| Compound | System | Functional | ΔH_sol (elemental solute reference) [eV] |
|---|---|---|---|
| bcc Zn | isolated Ga solute atom | ML-DFT-r2SCAN | 0.2 |